compound, symmetry, method, single-crystal elastic constant C44 [GPa]
Sc2WC3, #55, ML-DFT (r2SCAN), 119.5